Rough figures, taken from calculations and perturbed at random

Formula, System, Method, Binding energy (positive if they attract) (Te_Si(+1) + F_i(-1) → Te_Si–F_i(0)) [eV]
silicon, F_i defect in the first coordination shell of Te substituting for Si, approximate HSE06, 1.52